Properties predicted by machine learning for possibly hypothetical materials:

Crystal & Theory & Remark & Formation energy [eV/atom] \\
\hline
amorphous Al72Si28 oxynitride with 9% N & ML-DFT-r2SCAN & a learned potential made the glass & -2.86 \\
a-Si–Al–O–N (27.2 at.% Si, 12.2 at.% Al, 36.4 at.% O and 24.2 at.% N) & ML-DFT-r2SCAN & a learned potential made the glass & -2.14 \\